A fitted model's guesses for materials that may not exist.

Within ML-r²SCAN with hybrid band edges, amorphous Dy2O3 on top of Si3Ge (remark: a learned potential made the glass; this method failed a lab check; 4f levels left out) is found to have a conduction band offset (insulator minus the semiconductor) of 1.71 eV.
Within ML-r²SCAN, the Ir1 La2 Mn1 N4(1 1 0) surface (space group I4_1/a, #88) is found to have a work function φ of 2.87 eV.
The V_Sr defect in Ba3 Ir2 O12 Sr1 Zn2 (space group Pn-3m, #224) was studied in ML-r²SCAN with HSE06 band edges (remark: further charges may be stable), where its (0/-) charge transition level above the VBM equals 0.33 eV.
a RbH(100)/YCrO3(001) heterostructure was studied in ML-r²SCAN+rVV10 with HSE06 band edges, where its barrier height for holes going from the film to the substrate equals -0.32 eV.
the Eu1 Ge10 Ni2 Sc10(0001) surface (space group P-3m1, #164) was studied in ML-r²SCAN, where its surface energy per unit area equals 1.18 J/m^2.
Within ML-r²SCAN+rVV10, Tc2Se2SO (space group P4mm) is found to have an effective mass of holes of 0.75 m_e.
Within ML-HSE, the (101) surface of WMoTe4 (space group Pnma) (from the bulk band edges) is found to have an ionization energy of 4.89 eV.
amorphous Al0.5Si0.5Se0.7N0.7 on GaN was studied in ML-r²SCAN with hybrid band edges (remark: a learned potential made the glass; this method failed a lab check), where its conduction band offset (insulator minus the semiconductor) equals 1.88 eV.
Within ML-r²SCAN+rVV10, a-B0.61Ti0.39O1.7 (remark: a learned potential made the glass) is found to have a density of 2.75 g/cm^3.
a Hf2Ga3/AlGaN2(10-10) Schottky junction was studied in ML-r²SCAN with HSE06 band edges (remark: this method failed a lab check), where its n-type Schottky barrier equals 1.51 eV.
Ag2Al2GeS6 (space group C2/m) was studied in ML-r²SCAN, where its effective mass of holes equals 0.80 m_e.
Within ML-HSE06 + SOC, the SiGe (Ge content 28.125%)/Si0.1875Ge0.78125Sn0.03125 interface on a (001) Si0.25Ge0.75 substrate (remark: this method failed a lab check) is found to have a barrier height for holes going from the first layer to the second layer of -0.40 eV.